Crystal  Space group  Functional  Elastic stiffness constant C<sub>44</sub> [GPa]
tetragonal CaHf(AsO<sub>4</sub>)<sub>2</sub>  I-4m2  ML-r²SCAN  75.1
Sr3ZrInAu  P-3m1  ML-r²SCAN  16.6
tetragonal ordered Hf<sub>0.5</sub>Zr<sub>1.5</sub>P  I4mm  ML-r²SCAN  67.0
orthorhombic Ni<sub>4</sub>GaSi (nickel gallium silicide)  Pmc2<sub>1</sub>  ML-r²SCAN  78.3
tetragonal CaNi<sub>2</sub>GeN  I4mm  ML-r²SCAN  60.2
Mg8TaPt2  C2/m  ML-r²SCAN  43.2
Cs4Na2Mg2SnSb2Te12  R3  ML-r2SCAN+rVV10  8.2
Gd2Y3Ga3Ru4Au2  P-4m2  ML-r²SCAN  47.0
orthorhombic TiGe (titanium germanide)  Cmcm  ML-r²SCAN  66.1
Ga6O  Pnma  ML-r²SCAN  27.8
TlAl2As3  Cc  ML-r2SCAN+rVV10  34.8
trigonal Ta<sub>2</sub>CTeS  P3m1  ML-r2SCAN+rVV10  22.1
orthorhombic LaZrAgSe<sub>2</sub>S<sub>2</sub>  Imma  ML-r2SCAN+rVV10  24.7
orthorhombic intermetallic YAg<sub>5</sub>Zn<sub>2</sub>  Immm  ML-r²SCAN  31.6
hexagonal Fe<sub>6</sub>Sb<sub>5</sub> (iron antimonide)  P6<sub>3</sub>/mmc  ML-r²SCAN  38.4
monoclinic Ti<sub>6</sub>Si<sub>2</sub>As<sub>3</sub>Te  C2/m  ML-r2SCAN+rVV10  96.0